Surrogate-model predictions

wurtzite GaN, defect pair of Y at the Ga position and a vanadium interstitial defect by ML-predicted DFT-HSE06 → binding energy (positive if they attract) (Y_Ga(0) + vanadium_i(0) → Y_Ga–vanadium_i(0)) 0.39 eV
wurtzite AlN (P63mc), Zn on Al's site next to Zn on Al's site by ML-DFT-HSE06 (remark: shallow levels aren't counted) → transition level above valence band (0/-1) 0.81 eV
HfO$_2$ (P2$_1$/c), N diffusing interstitially, monoclinic, triply negative by estimated DFT-r2SCAN → migration barrier 2.29 eV
α-Al2O3 (R-3c), Ti on Al's site next to interstitial Be by ML-DFT-HSE06 (remark: shallow levels aren't counted) → transition level below conduction band (+1/0) 1.63 eV